Machine-learning estimates, not calculations

Crystal, Functional, Remark, Result
tetragonal ditungsten boride (101) on a tantalum nitride (10-10) [P-6m2] substrate, estimated r2SCAN+rVV10, -, work of interfacial separation 3.7 J/m2
cubic strontium zirconate (110) on a trigonal BaMg2Sb2(0001) substrate, estimated r2SCAN+rVV10, -, work of interfacial separation 1.05 J/m2
hexagonal nickel antimonide (10-10) on an orthorhombic gold(III) oxide (010) substrate, estimated r2SCAN+rVV10, this method failed a lab check: work of separation, work of interfacial separation 2.53 J/m2
cubic Pd3Sn(111) on an orthorhombic disilicon dinitride oxide (010) substrate, estimated r2SCAN+rVV10, this method failed a lab check: work of separation, work of interfacial separation 1.68 J/m2
monoclinic Pd5B2(100) on an antifluorite sodium telluride (110) substrate, estimated r2SCAN+rVV10, this method failed a lab check: work of separation, work of interfacial separation 1.3 J/m2
tetragonal tantalum tetratelluride (100) on a monoclinic vanadium pentoxide (001) substrate, estimated r2SCAN+rVV10, this method failed a lab check: work of separation, work of interfacial separation 0.44 J/m2
cubic barium sulfide (100) on a rhombohedral molybdenum disulfide (0001) substrate, estimated r2SCAN+rVV10, -, work of interfacial separation 0.36 J/m2
wolframite-type zinc tungstate (110) on a trigonal MgAl2C2(0001) substrate, estimated r2SCAN+rVV10, -, work of interfacial separation 1.86 J/m2
orthorhombic ScAlN2(100) [wurtzite (11-20)] on a trigonal Ho2O2Se(01-11) substrate, estimated r2SCAN+rVV10, -, work of interfacial separation 1.76 J/m2
tetragonal tantalum dioxide (100) on a hexagonal hafnium diboride (0001) substrate, estimated r2SCAN+rVV10, -, work of interfacial separation 3.34 J/m2
nickel(111)–Al-terminated aluminum diboride (0001) (aluminium diboride type) interface, estimated r2SCAN+rVV10, "this method has passed no lab check, and failed one on pairs that react", work of separation (WoS) 4.76 J/m2
P-Ti3AlC(110) on a hexagonal cobalt(10-10) substrate, estimated r2SCAN+rVV10, -, work of interfacial separation 5.31 J/m2
orthorhombic gadolinium scandate (100) on an orthorhombic calcium titanate (100) substrate, estimated r2SCAN+rVV10, -, work of interfacial separation 3.07 J/m2
hexagonal manganese antimonide (10-10) on a cubic ZrRh3(110) substrate, estimated r2SCAN+rVV10, -, work of interfacial separation 3.41 J/m2
I4/mmm Ba4Sb2O(001) on Pnma LaBO3(101), estimated r2SCAN+rVV10, -, work of interfacial separation 1.18 J/m2
tetragonal SrNb4O6(001) on a monoclinic cobalt monogermanide (110) substrate, estimated r2SCAN+rVV10, -, work of interfacial separation 1.45 J/m2
titanium disilicide (010) [Cmcm] on a face-centered cubic gold(100) substrate, estimated r2SCAN+rVV10, -, work of interfacial separation 2.95 J/m2
orthorhombic perovskite SrNbO3(010) on a tetragonal dimolybdenum boride (001) substrate, estimated r2SCAN+rVV10, -, work of interfacial separation 4.26 J/m2
monoclinic tantalum diarsenide (20-1) on a cubic hafnium carbide (100) substrate, estimated r2SCAN+rVV10, -, work of interfacial separation 1.36 J/m2
Pnma Pt2Ge3(100) on Imma MgB7(001), estimated r2SCAN+rVV10, this method failed a lab check: work of separation, work of interfacial separation 3.24 J/m2
hexagonal tungsten carbide (10-10) on a cubic silver oxide (110) substrate, estimated r2SCAN+rVV10, this method failed a lab check: work of separation, work of interfacial separation 1.48 J/m2
hexagonal Ta4AlC3(0001) on a rhombohedral Pt2Te3(0001) substrate, estimated r2SCAN+rVV10, -, work of interfacial separation 2.09 J/m2
tetragonal pentamolybdenum trisilicide (101) on a tetragonal titanium aluminide (101) substrate, estimated r2SCAN+rVV10, -, work of interfacial separation 4.17 J/m2
Pnma SrCaGe(001) on Fddd Sc2S3(001), estimated r2SCAN+rVV10, -, work of interfacial separation 1.06 J/m2